Machine-learning estimates, not calculations

formula & space group & system & theory & remark & result \\
\hline
GaN & - & +4 state of the Cr interstitial, wurtzite & surrogate r2SCAN & - & energy barrier for diffusion (excluding formation) 1.83 eV \\
α-quartz SiO2 & - & Cu on Si's site next to interstitial F & ML-estimated HSE06 & - & complex binding energy for total charge -1 1.48 eV \\
β-Si3N4 & - & Be on Si's site next to Ga on Si's site & surrogate HSE06 & - & binding energy (positive if they attract) (between neutral defects) 0.58 eV \\
wurtzite ZnO & - & Si occupying one Zn site with substitutional Ge on the Zn site as its nearest neighbour & surrogate HSE06 & - & binding energy for all-neutral constituents 0.06 eV \\
wurtzite AlN & - & nearest-neighbour configuration of a single Si atom replacing Al and the Zn-on-Al substitution & ML-HSE06 & - & binding energy (attraction positive) for Si_Al(+1) + Zn_Al(-1) → Si_Al–Zn_Al(0) 0.64 eV \\
Hf0.5Zr0.5O2 in hafnia's polar orthorhombic form, with Hf and Zr in alternate (001) planes & - & Be on Hf's site next to Na on Zr's site & estimated HSE06 & - & binding energy (positive if they attract) (Be_Hf(+1) + Na_Zr(0) → Be_Hf–Na_Zr(+1)) 1.81 eV \\
InP & F-43m & migration of interstitial Mo, zinc-blende, charge +2 & estimated r2SCAN & - & energy barrier for diffusion (excluding formation) 1.22 eV \\
rutile (TiO2) & - & substitutional S on the O sublattice next to a F atom at an interstitial site & ML-HSE06 & - & binding energy of the pair in charge state +3 0.97 eV \\
rutile SnO2 & - & complex of Ba on the Sn site and substitutional C on the Sn sublattice & ML-HSE06 & - & association energy for Ba_Sn(-2) + C_Sn(0) → Ba_Sn–C_Sn(-2) 1.28 eV \\
monoclinic HfO2 & - & Ba on Hf's site next to interstitial Be & estimated HSE06 & - & energy released by the reaction Ba_Hf(-2) + Be_i(0) → Ba_Hf–Be_i(-2) 0.5 eV \\
zircon-type HfSiO4 & - & Al on the Si sublattice adjacent to interstitial F & ML-predicted HSE06 & shallow levels aren't counted & energy of the 0/-1 transition above the valence band top 1.61 eV \\
BN & F-43m & C_B-I_N complex & surrogate HSE06 & shallow levels aren't counted & location of ε(+3/+1) above the valence band edge 2.69 eV \\
BAs & F-43m & migration of interstitial Cu, zinc-blende, charge 0 & surrogate r2SCAN & - & migration enthalpy 1 eV \\
Y2O3 & - & +1 state of the interstitial Ni atom, bixbyite & ML-HSE06 & - & energy barrier for diffusion (excluding formation) 0.88 eV \\
zinc-blende GaAs & F-43m & 1NN complex of one In atom in place of a host Ga atom with Hf at a site normally held by Ga & surrogate HSE06 & - & binding energy for all-neutral constituents 0.01 eV \\
monoclinic ZrO2 & - & Ti on Zr's site next to W on Zr's site & ML-HSE06 & - & binding energy, neutral complex from neutral partners 0.16 eV \\